Estimates, from a fitted model

Columns: ML-estimated high-frequency dielectric constant; ML-estimated formation enthalpy [eV/atom]; ML-estimated Debye temperature [kelvin]; ML-estimated highest phonon frequency [cm^-1]
Fe2S3O8: 3.1, -1.42, 360, 1093
thulium tungsten sulfide Tm6WS12 (R-3, No. 148): 6.9, -1.93, 270, 398
ordered CCl0.25Br0.75: 3.6, 0.04, 170, 1403
RbNa3MnCl6: 2.6, -2.00, 240, 260
barium zinc antimonide Ba21Zn4Sb18: 9, -1.10, 170, 166
rubidium sodium vanadium fluoride Rb3NaVF9: 2.0, -3.07, 260, 629
tin cobalt chloride Sn0.94Co0.06Cl2: 4.8, -1.09, 170, 267
niobium nickel oxide Nb2NiO5: 5.6, -2.44, 450, 831
SiNCl: 3.2, -1.35, 410, 1026
Rb3NaTi2O6 (C2/c): 3.1, -2.65, 320, 811
zinc iron phosphide ZnFe4P12: 19, -0.45, 680, 515
calcium copper iridium sulfide CaCu3Ir4S12: 13, -0.58, 290, 402
cadmium zinc telluride Cd2ZnTe3: 7.2, -0.53, 180, 174
calcium samarium oxide CaSm2O4: 4.1, -3.62, 400, 593
Ca2YGe10N13: 5.7, -0.49, 530, 837
TaNiO3: 5.2, -2.35, 420, 776